Neural-network predictions for materials that may not exist (not first-principles results).

junction between InAs$_{1-x}$P$_{x}$ (x = 0.6875) and In$_{0.125}$Al$_{0.5625}$Ga$_{0.3125}$As$_{0.125}$Sb$_{0.875}$, pseudomorphic on InP(001); ML-HSE06 + SOC (remark: this method failed a lab check); conduction band lineup (In$_{0.125}$Al$_{0.5625}$Ga$_{0.3125}$As$_{0.125}$Sb$_{0.875}$ measured from InAs$_{0.3125}$P$_{0.6875}$) 0.8 eV
junction between In$_{0.5}$Ga$_{0.5}$As$_{0.1875}$Sb$_{0.8125}$ and indium arsenide, pseudomorphic on GaAs(001); ML-HSE06 + SOC (remark: this method failed a lab check); conduction band lineup (InAs measured from In$_{0.5}$Ga$_{0.5}$As$_{0.1875}$Sb$_{0.8125}$) -0.4 eV